ML estimates for materials that may not exist:

orthorhombic copper thiophosphate (Cu3PS4) [Pmn21], P_S + S_P antisite pair, charge: 0 | ML-r2SCAN | formation energy of a pair of neighbouring anti-site defects: 3.05 eV